Machine-learning estimates, not calculations

crystal, functional, remark, result
graphite-structured C(0001)/Zr(0001) interface, ML-predicted r2SCAN+rVV10, this method failed its lab check, reversible work per unit area to separate the interface into two free surfaces 1.19 J m-2
orthorhombic PtGe2(101)/tetragonal CuAlS2(110) interface, ML-predicted r2SCAN+rVV10, this method failed a lab check: work of separation, work per unit area to separate the interface into two free surfaces 0.92 J m-2
hexagonal Hf2S(0001)/hexagonal PrBr3(10-10) interface, ML-predicted r2SCAN+rVV10, this method failed a lab check: work of separation, work per unit area to separate the interface into two free surfaces 1.07 J m-2
P4/mbm Hf3Si2(111) on Fm-3m Al(100), ML-predicted r2SCAN+rVV10, -, work per unit area to separate the interface into two free surfaces 3.16 J m-2
WC-type ZrTe(10-10)/cubic SrTiO3(100) interface, ML-predicted r2SCAN+rVV10, this method failed a lab check: work of separation, work per unit area to separate the interface into two free surfaces 0.51 J m-2
hexagonal Mg(10-10)/bcc Nb(100) interface, ML-predicted r2SCAN+rVV10, -, work per unit area to separate the interface into two free surfaces 2.43 J m-2
cubic Yb(100)/cubic YIr2(100) interface, ML-predicted r2SCAN+rVV10, -, work per unit area to separate the interface into two free surfaces 2.99 J m-2
I4/m Ti5Te4(110) on C2/c Pd5B2(100), ML-predicted r2SCAN+rVV10, -, work per unit area to separate the interface into two free surfaces 1.77 J m-2
cubic ScPt3(100)/tetragonal Hf3Si2(100) interface, ML-predicted r2SCAN+rVV10, -, work per unit area to separate the interface into two free surfaces 4.89 J m-2
P4/mmm MnPt(001) on P31c Ge3N4(10-10), ML-predicted r2SCAN+rVV10, this method failed a lab check: work of separation, work per unit area to separate the interface into two free surfaces 3.01 J m-2
hexagonal Ti5Si3(10-10)/tetragonal Ba2OTe(001) interface, ML-predicted r2SCAN+rVV10, this method failed a lab check: work of separation, work per unit area to separate the interface into two free surfaces 0.93 J m-2
δ-NbN(100)/rhombohedral Ti5Al2C3(0001) interface, ML-predicted r2SCAN+rVV10, -, work per unit area to separate the interface into two free surfaces 3.59 J m-2
Fd-3m ZnAl2O4(110) on P21/c LaTaO4(100), ML-predicted r2SCAN+rVV10, -, work per unit area to separate the interface into two free surfaces 1.57 J m-2
cubic BeS(100)/SiO2(001) [P41212] interface, ML-predicted r2SCAN+rVV10, -, work per unit area to separate the interface into two free surfaces 2.94 J m-2
P42/ncm AuBr(001) on P-4m2 AlInAs2(001) [zincblende (100)], ML-predicted r2SCAN+rVV10, -, work per unit area to separate the interface into two free surfaces 0.35 J m-2
P21/m TaSe3(10-1) on Fd-3m Ge(111), ML-predicted r2SCAN+rVV10, this method failed a lab check: work of separation, work per unit area to separate the interface into two free surfaces 0.57 J m-2
orthorhombic Li2PdO2(001)/orthorhombic LaOS(110) interface, ML-predicted r2SCAN+rVV10, -, work per unit area to separate the interface into two free surfaces 1.03 J m-2
Pm-3m MgPd(111) on Fm-3m VH2(111), ML-predicted r2SCAN+rVV10, -, work per unit area to separate the interface into two free surfaces 2.09 J m-2
rutile RuO2(100)/tetragonal Ir3Si(101) interface, ML-predicted r2SCAN+rVV10, -, work per unit area to separate the interface into two free surfaces 2.38 J m-2
orthorhombic Y3Ge5(010)/trigonal Ge2Sb2Te5(0001) interface, ML-predicted r2SCAN+rVV10, this method failed a lab check: work of separation, work per unit area to separate the interface into two free surfaces 0.67 J m-2
orthorhombic SrCaSn(100)/cubic Li2Te(110) interface, ML-predicted r2SCAN+rVV10, -, work per unit area to separate the interface into two free surfaces 0.69 J m-2
hexagonal AlB2(0001)/cubic C(111) interface, ML-predicted r2SCAN+rVV10, this method failed a lab check: work of separation, work per unit area to separate the interface into two free surfaces 5.22 J m-2
MgCO3(10−14)/CuPd(110) interface, ML-predicted r2SCAN+rVV10, this method failed a lab check: a work of adhesion's change between two substrates, reversible work per unit area to separate the interface into two free surfaces 0.59 J m-2
hexagonal VP(10-10)/pyrite-type RuTe2(100) interface, ML-predicted r2SCAN+rVV10, this method failed a lab check: work of separation, work per unit area to separate the interface into two free surfaces 1.32 J m-2